Q: What does ML-DFT-r2SCAN give for MgN₆Sc₅ in #12?
A: The estimated VBM–CBM gap is 0.00 eV.

Task: estimate the ML-r2SCAN+rVV10 result for melt-quenched amorphous Hf₀.₄₃Ta₀.₂₉Si₀.₂₈O₂.₁₄₅ (remark: a learned potential made the glass).
Answer: material density 6.73 g cm⁻³

Task: estimate the ML-DFT-r2SCAN result for O₁₆Sr₂Zr₇ in #148.
Answer: estimated VBM–CBM gap 4.56 eV

Task: estimate the ML-DD-RSH-CAM result for O vacancy in TlRu(CO2)3 in R3 (remark: further charges may be stable).
Answer: ε(0/+) − Ev 1.99 eV